Approximate values: calculated results with some random noise added.

Note that the approximate r2SCAN (VASP, relaxed) electron barrier height shift for P for Ge in plane 2 (site 2, with 4 Ge as neighbours) at a contact of amorphous Ti0.50Ge0.50 on Ge, sample 1 is -0.20 eV.
For a system consisting of Se_Ge or Se_Si at the interface between Si and the Si$_{0.75}$Ge$_{0.25}$(001) substrate (sheet concentration of 1.66×10¹⁴ atoms/cm²) (remark: the alloy is an ordered stand-in), the approximate HSE06 hybrid DFT interface segregation energy with respect to a bulk-like site in Si$_{0.75}$Ge$_{0.25}$ is 0.07 eV.
The approximate r2SCAN meta-GGA value of the migration barrier for 3D diffusion for C$_{i}$ migration in GaP (doubly positive) is about 1.7 eV.
Density functional theory with approximate HSE06 with spin–orbit coupling puts the valence-band offset (In$_{0.625}$Ga$_{0.375}$As minus In$_{0.9375}$Al$_{0.0625}$As$_{0.75}$P$_{0.25}$) for In0.625Ga0.375As/In0.9375Al0.0625As0.75P0.25 on InP(001) at about 0.0 eV.
Q: What is the approximate r2SCAN meta-GGA energy difference ΔE (N site in the bulk-like region of GaN minus main interfacial site) for As substituting for N at the Al$_{0.25}$Ga$_{0.75}$N/GaN(0001) heterointerface (sheet concentration of 2.85×10¹⁴ atoms/cm²)? A: about 0.09 eV.
We consider Sn substituting for Al, Ga or In at the In$_{0.5}$Al$_{0.5}$P/In$_{0.5}$Ga$_{0.5}$P(001) interface (sheet concentration of 0.78×10¹⁴ atoms/cm²), for which the approximate r2SCAN meta-GGA interface segregation energy with respect to a bulk-like site in In$_{0.5}$Ga$_{0.5}$P is about 0.05 eV.
In the case of Im-3m W(110) on F-43m AgI(110) (remark: this method failed a lab check: a barrier's change between two metals on one substrate), the φ$_{Bn}$ from approximate r2SCAN+rVV10 with HSE06 band edges is 0.0 eV.
Going by approximate PBE0, the E$_{bind}$ (positive if bound) for (Va$_{La}$–Va$_{O}$)$^{-3}$ formed from Va$_{La}^{-3}$ + Va$_{O}^{0}$ for the Va$_{La}$-Va$_{O}$ complex in A-La$_2$O$_3$ should be about 0.0 eV.
